Q: What does ML-r2SCAN meta-GGA give for the amorphous SiO2/HfO2 interface modified by an oxide layer of 75 at.% Ti and 25 at.% Ge on a cation basis (remark: a learned potential made the glass; this method failed a lab check; the HfO2 is largely crystalline)?
A: The threshold shift is -0.081 V.